Machine-learning estimates, not calculations

{"compound": "Ga2O3", "space_group": "C2/m", "system": "Cu migration by the vacancy mechanism, β-phase, on Ga's site, paired with a vacancy of Ga, charge -5", "method": "estimated HSE06", "migration energy [eV]": 1.86}
{"compound": "SiC", "space_group": "F-43m", "system": "Ba_Si + V_Si complex in the +2 charge state, 3C", "method": "ML-HSE06", "activation energy for migration [eV]": 6.09}